Estimated by a model fitted to DFT

4H-SiC, (C_Si–Cd_Si) defect complex by ML-estimated HSE06 hybrid DFT (remark: shallow levels aren't counted) => trap depth E_c − E_t (−/0) 2.45 eV
hexagonal La2O3 in P-3m1, Co diffusing interstitially, +3 charge state by ML-predicted r2SCAN meta-GGA => migration barrier 1.59 eV
wurtzite ZnO in P6_3mc, vacancy-assisted diffusion of substitutional N on O sites, +3 charge state by ML-predicted r2SCAN meta-GGA => migration barrier 1.41 eV
zinc blende CdTe in F-43m, (Be_Cd–C_Te) defect complex by ML-HSE06 hybrid DFT => pair binding energy (positive = bound) for neutral defects -0.08 eV
diamond-cubic Ge in Fd-3m, interstitial Mn next to interstitial vanadium (V, which isn't a vacancy) by ML-predicted HSE06 hybrid DFT (remark: shallow levels aren't counted) => trap level E_t − E_v (0/+) 0.48 eV
HfZrO4 in Pc, (In_Zr–Re_Zr) defect complex, ordered alloy structure by estimated HSE06 hybrid DFT => pair binding energy (positive = bound) for n-type limit, E_F = E_c -0.35 eV
tetragonal SnO in P4/nmm, Fe diffusing interstitially, +1 charge state by ML-estimated r2SCAN meta-GGA => migration barrier 0.53 eV
Al2O3 in R-3c, Cl migration by the interstitial mechanism, corundum, charge +3 by surrogate HSE06 hybrid DFT => migration barrier 2.75 eV